Estimated by a model fitted to DFT

Crystal & Space group & System & Method & Remark & Result \\
\hline
α-Al2O3 & R-3c & Li on the Al site paired with substitutional Mg on the Al sublattice & ML-HSE06 & shallow levels aren't counted & 0/-1 thermodynamic level (from VBM) 1.17 eV \\
polar orthorhombic HfO2 & - & single Re atom replacing Hf adjacent to N on the O sublattice & surrogate HSE06 & shallow levels aren't counted & thermodynamic -3/-4 level above the valence band 5.45 eV \\
monoclinic ZrO2 & P21/c & Cu at a site normally held by Zr next to a single Al atom replacing Zr & ML-predicted HSE06 & shallow levels aren't counted & position of the +1/0 level above the VBM 0.51 eV \\
alpha-quartz SiO2 & - & single N atom replacing O in the first coordination shell of a vacancy left by a missing Si atom & ML-estimated HSE06 & shallow levels aren't counted & (-3/-5) level measured from the valence band maximum 7.15 eV \\
4H-SiC & - & Ga on the C sublattice directly beside the F_C substitutional defect & ML-HSE06 & shallow levels aren't counted & +2/+1 level relative to the VBM 1.31 eV \\
wurtzite GaN & - & complex of a Hf atom occupying a Ga site and Hf at a Ga site & estimated HSE06 & shallow levels aren't counted & ε(+2/+1) − E_V 2.99 eV \\
Hf0.5Zr0.5O2 in hafnia's polar orthorhombic form, with Hf and Zr in alternate (001) planes & - & W substituting for Zr adjacent to the Y-on-Hf substitution & ML-predicted HSE06 & shallow levels aren't counted & thermodynamic -1/-2 level above the valence band 4.94 eV \\
beta-Ga2O3 & C2/m & Zr_Ga-Fe_i pair & ML-HSE06 & shallow levels aren't counted & ε(+2/+1) referenced to the valence band edge 3.22 eV \\